Machine-learning estimates, not calculations

Crystal	Functional	Remark	W_sep [J/m^2]
I4/mcm Ta2Si(101) on P63mc CdS(11-20)	surrogate r2SCAN+rVV10	this method failed a lab check: work of separation	1.9
C15 ZrW2(110) deposited on rhombohedral magnesium titanate (01-12)	surrogate r2SCAN+rVV10	this method failed a lab check: work of separation	2.3
tetragonal CoPt(001) deposited on cubic silver chloride (100)	surrogate r2SCAN+rVV10	this method failed a lab check: work of separation	1.3
iron(110)/WC-terminated ditungsten carbide (110)	surrogate r2SCAN+rVV10	this method has passed no lab check, and failed one on pairs that react	4.4
C2/m TaTe2(20-1) on P3221 SiO2(10-10)	surrogate r2SCAN+rVV10	this method failed a lab check: work of separation	0.5
TiN(001) on Pb-ended PbTiO3(100) (tetragonal perovskite structure)	surrogate r2SCAN+rVV10	this method failed a lab check: a work of adhesion's change between two substrates	0.7
calcium(111)/O-terminated PdCoO2(0001)	surrogate r2SCAN+rVV10	this method has passed no lab check, and failed one on pairs that react	5.3
tetragonal Nb5Ge3(110) deposited on hexagonal titanium(0001)	surrogate r2SCAN+rVV10	-	4.5
bcc molybdenum(100) deposited on orthorhombic potassium cuprate(III) (110)	surrogate r2SCAN+rVV10	this method failed a lab check: work of separation	4
trigonal calcium iodide (0001) deposited on rhombohedral barium titanate (11-20)	surrogate r2SCAN+rVV10	-	0.3
ferroelectric orthorhombic zirconia(100) deposited on cubic lanthanum nitride (100)	surrogate r2SCAN+rVV10	-	1.9
cubic cesium auride (100) deposited on tetragonal zinc gallium telluride (100)	surrogate r2SCAN+rVV10	-	1
scandium(0001)/zinc tungstate (010)	surrogate r2SCAN+rVV10	this method failed a lab check: a work of adhesion's change between two substrates	3.3
tetragonal manganese aluminum (201) deposited on fcc copper(111)	surrogate r2SCAN+rVV10	-	2.8
α2-Ti3Al(0001) deposited on tetragonal lead chlorofluoride (001)	surrogate r2SCAN+rVV10	this method failed a lab check: work of separation	1.3
tetragonal Ir3Si(001) deposited on trigonal barium antimonate (10-12)	surrogate r2SCAN+rVV10	this method failed a lab check: work of separation	2
rhombohedral germanium telluride (11-20) deposited on rhombohedral copper gallium oxide (01-12)	surrogate r2SCAN+rVV10	-	0.7
P63/mcm Sc5Ge3(0001) on Fddd TiGe2(010)	surrogate r2SCAN+rVV10	-	2.4
hexagonal SrAg5(0001) deposited on MAX-phase Ti2AlN(0001)	surrogate r2SCAN+rVV10	-	3.1
P63/mmc Ti2InN(10-10) on Cmcm YGe(111)	surrogate r2SCAN+rVV10	-	1.3
cubic rubidium iodide (110) deposited on cubic zirconia(110)	surrogate r2SCAN+rVV10	-	0.5
bcc sodium(110) deposited on rhombohedral SrZrN2(10-14)	surrogate r2SCAN+rVV10	this method failed a lab check: work of separation	0.5
F-43m AgI(110) on P42/mnm ZnSb2O6(100)	surrogate r2SCAN+rVV10	-	0.4
fcc palladium(111) deposited on monoclinic scandium tantalate (110)	surrogate r2SCAN+rVV10	this method failed a lab check: work of separation	1.2
orthorhombic niobium monoboride (001) deposited on rhombohedral RbNdS2(10-14)	surrogate r2SCAN+rVV10	this method failed a lab check: work of separation	1.1
Fm-3m Pb(100) on Pm-3m YMg(110)	surrogate r2SCAN+rVV10	-	1.6
bcc tantalum(110) deposited on cubic cesium hydride (100)	surrogate r2SCAN+rVV10	this method failed a lab check: work of separation	0.8
monoclinic hafnium tritelluride (001) deposited on orthorhombic strontium hafnate (001)	surrogate r2SCAN+rVV10	this method failed a lab check: work of separation	0.4
P4/nmm ZrSiS(001) on Pm-3m SrMg(110)	surrogate r2SCAN+rVV10	-	1.2
Pnma PdSi(011) on R-3m LiCoO2(10-14)	surrogate r2SCAN+rVV10	this method failed a lab check: work of separation	2
C15 LuIr2(100) deposited on tetragonal AlInAs2(001) [zincblende (100)]	surrogate r2SCAN+rVV10	this method failed a lab check: work of separation	2.3
CsCl-type NdZn(111) deposited on tetragonal tin monoxide (001)	surrogate r2SCAN+rVV10	this method failed a lab check: work of separation	1.3